Crystal, Symmetry, System, Method, WF [eV]
Ta2WS6, P63/mcm, (0001) surface, ML-PBEsol, 6.04
MgTiPt₂, P4/mmm, (210) surface plane, ML-r²SCAN, 4.10
Ta₃Si₂CO₉, P4̄, (100) surface plane, ML-r²SCAN, 4.62
InSb, P63/mmc, (10-10) surface, ML-r2SCAN+rVV10, 4.48
Sc₂RhZn, Fm3̄m, (311) surface plane, ML-r²SCAN, 3.39
AuIn, P213, (210) surface, ML-r²SCAN, 4.29
ordered Mg₀.₅Hg₀.₅As₄, P1̄, (111) surface plane, ML-r2SCAN+rVV10, 4.73
Cr₄SnTe₈, R3̄m, (101̄4) surface plane, ML-r2SCAN+rVV10, 5.01